Machine-learning estimates

| crystal | method | remark | formation energy [eV/atom] |
|---|---|---|---|
| glassy C₉₃H₇ (2.259 g/cm3) | ML-r²SCAN+rVV10 | a learned potential made the glass | 0.53 |
| glassy In₂₅Ge₂₃Sb₁₈Se₃₄ | ML-r²SCAN+rVV10 | a learned potential made the glass | -0.19 |
| glassy 96SiO₂·4SnO₂ | ML-r²SCAN+rVV10 | a learned potential made the glass | -2.91 |
| glassy Fe₅₈Si₃₁B₆P₅ | ML-r²SCAN | a learned potential made the glass | -0.07 |
| amorphous Ti60Nb40 oxide | ML-r²SCAN+rVV10 | a learned potential made the glass | -3.10 |
| glassy 70.1SiO₂·17.5P₂O₅·12.3B₂O₃ | ML-r²SCAN+rVV10 | a learned potential made the glass | -2.68 |
| glassy 60Al₂O₃·26.7SiO₂·6.7Nb₂O₅·6.7PbO | ML-r²SCAN+rVV10 | a learned potential made the glass | -3.08 |
| glassy Ge₂₀As₃Te₂₂Se₅₅ | ML-r²SCAN+rVV10 | a learned potential made the glass | -0.09 |
| melt-quenched amorphous Co₆₀Zr₁₃Ge₁₂P₁₅ | ML-r²SCAN | a learned potential made the glass | -0.30 |
| amorphous Zn63In24Te13 oxide | ML-r²SCAN+rVV10 | a learned potential made the glass | -1.62 |
| glassy Ge₁₇Te₃₆Se₄₇ | ML-r²SCAN+rVV10 | a learned potential made the glass | -0.04 |
| glassy Si₀.₄₅Al₀.₃₇Zr₀.₁B₀.₀₈O₁.₃₈₁N₀.₂₆₃ | ML-r²SCAN+rVV10 | a learned potential made the glass | -2.73 |
| glassy 61SiO₂·22PbO·17TiO₂ | ML-r²SCAN+rVV10 | a learned potential made the glass | -2.78 |
| glassy 77.9SiO₂·11.3GeO₂·8.2ZrO₂·2.6Ta₂O₅ | ML-r²SCAN+rVV10 | a learned potential made the glass | -2.88 |
| glassy Hf₀.₄₈Al₀.₄₇Zr₀.₀₅O₀.₈₆₄N₀.₆₀₁ | ML-r²SCAN+rVV10 | a learned potential made the glass | -2.64 |
| glassy Al₀.₃₇Ti₀.₃₆Zn₀.₂₇O₀.₄₄₈N₀.₇₃₁ | ML-r²SCAN+rVV10 | a learned potential made the glass | -1.83 |